# ML estimates for materials that may not exist (not first-principles results)

PtCoO2 (0001)/ZrGe2 (021) interface
functional: ML-r2SCAN+rVV10
work function difference (PtCoO2 minus ZrGe2): 0.42 eV